Learned estimates of DFT results for possibly hypothetical materials (not calculations)

Crystal, Space group, System, Theory, Heat of solution with respect to the pure elemental solute [eV]
Cu, #139, isolated Si solute atom, ML-DFT (r2SCAN), -0.15
3C-Ag, -, isolated Ga solute atom, ML-DFT (r2SCAN), -0.03